Estimates, from a fitted model

# ML-estimated formation enthalpy [eV/atom]; ML-estimated total thermal conductivity [W/(cm K)]; ML-estimated Young's modulus [GPa]; ML-estimated atomic volume [Å³/atom]
Co7Cr6 (R-3m) = 0.00 0.151 260 11.51
Pt3Si = -0.59 0.054 183 14.41
Zn1.34Mn1.66O4 = -1.96 0.0423 170 10.55
Re8W (I4/mmm) = -0.01 0.325 440 14.76
Au2NiSc = -0.55 0.391 136 15.96
SrSiS3 = -1.58 0.0122 48.8 23.8
O4PtTe = -0.89 0.057 143 12.48
Cl6Cs2KSc (Fm-3m) = -2.44 0.0088 27.6 31.9
Ca5Pb3 (I4/mcm) = -0.61 0.0126 50.1 32.1
AlI7Ti = -0.82 0.0070 13.7 40.7
zinc hexafluorogermanate (ZnGeF6) = -2.74 0.0456 67 12.07
SbH5 = 0.27 0.0347 10.6 15.26
Lu3Er2Mo12Se19 = -1.00 0.0139 103 20.7
CZn2 (Fm-3m) = 0.17 0.138 216 11.67
TbIO = -3.00 0.0286 58 24.0
As2Cs3I9 (P-3m1) = -0.89 0.00319 16.7 43.8